formula, symmetry, case, method, remark, result
YPO4, P-4m2, -, ML-r²SCAN, -, high-frequency dielectric constant ε∞ (r2SCAN) 3.13
Be2N, "Pbcn, No. 60", (1 1 1) slab, ML-r²SCAN, -, oxygen adsorption energy calculated with the r²SCAN functional -1.91 eV
"HfMo2 on Si(110), with segregated Sc", -, -, ML-r²SCAN, -, γ_int -0.12 J/m^2
Y2MgMoO6, "Pmmn, No. 59", Ti_Y center, ML-r2SCAN with HSE06 band edges, further charges may be stable, E(+/0) - E_VBM 1.48 eV
Ba(O2)2, P3m1, -, ML-r2SCAN+rVV10, -, effective mass of electrons 6.6 m_e
Zr4N, "Cmce, No. 64", (0 1 0) slab, ML-r²SCAN, -, hydrogen adsorption energy calculated with the r²SCAN functional -1.13 eV
"amorphous SiO2/HfO2 with a mixed-oxide dipole layer (75% Rb, 25% Be)", -, -, ML-r²SCAN, a learned potential made the glass; this method failed a lab check; the HfO2 is largely crystalline, shift in threshold voltage -1.804 V
Ru (0001)/ML α-In2Se3 (octahedral In down), -, -, ML-r2SCAN+rVV10 with HSE06 band edges, this method failed a lab check, Schottky barrier height for electrons -0.34 eV
TiTaGeC, P63mc, (10-10) surface, ML-r²SCAN, -, E_surf 1.84 J/m^2
InP/AlAs0.375Sb0.625 on Al0.4375Ga0.5625As0.625Sb0.375(110), -, -, ML-HSE06 with spin–orbit coupling, this method failed a lab check, band offset CBM(AlAs0.375Sb0.625) − CBM(InP) 0.40 eV
Ni6Sn5, R3m, -, ML-r²SCAN, without LO-TO splitting, top zone-centre optical mode 265 1/cm
Ca2LaTi3N6, "Pmmn, No. 59", -, ML-r²SCAN, -, predicted band-gap energy 0.00 eV